bcc niobium metal, Ge at infinite dilution; ML-DFT (r2SCAN); impurity solution energy relative to its pure element -1.02 eV
α-Ga(111)/rhombohedral ZnTiO3(10-14) interface; ML-r2SCAN+rVV10 (remark: this method failed a lab check); ideal work of separation (W_sep) 0.86 J/m²
Al2B2IInMgO12 [P-31c]; ML-DFT (r2SCAN); G-modulus 100 GPa
ZnMg3Se4 [Pmn21], Se vacancy, in the growth that favours it most; ML-r2SCAN+rVV10 with HSE06 band edges (remark: further charges may be stable); midgap formation energy 2.43 eV